Source of all values: a machine-learned model estimating the named method's output, not calculations or measurements. Some random noise has been added.

The ML-estimated r2SCAN+rVV10 prediction for the relaxed adhesion energy (work per area to split the interface, minimized over which surface keeps the impurity) of the Sr(111)/TiAl-terminated antiperovskite-structured Ti₃AlC(001) boundary decorated with 1.1e15 atoms/cm² of Cl (remark: this method has passed no lab check, and failed one on pairs that react) is 0.8 J/m^2.
ML-estimated HSE puts the binding energy for neutral defects (isolated defects minus complex) for the Na_{Si}-In_{Si} associate in Si at about 1.24 eV.
According to ML-estimated r²SCAN, the energy of segregation (dopant at the optimal interface site minus dopant in the semiconductor) for the YGe/Si(111) interface with Nb at an interstitial site (remark: an idealized interface) equals about -1.7 eV.
Result for a Nb–Na defect pair (Nb_Si–Na_i) in zinc blende Si0.5Ge0.5 (an ordered alloy), ML-estimated HSE level, binding energy (positive if they attract) (between neutral defects): 1.4 eV.
For the (Feᵢ–Bi_O) defect complex in B1 MgO, ML-estimated HSE gives the Eb (neutral defects, isolated defects minus complex) as about 6.20 eV.
The pair binding energy (neutral defects, energy released on pairing) that ML-estimated HSE assigns to a complex of a hafnium-on-indium substitution and interstitial tungsten in zinc-blende InP (F-43m, no. 216) is 1.01 eV.
Modelling the complex formed by a substitutional As impurity at the N site and a substitutional Cl impurity at the N site in cubic boron nitride (F-43m) with ML-estimated HSE, one finds that the Eb for neutral defects (> 0 is attractive) is 0.70 eV.
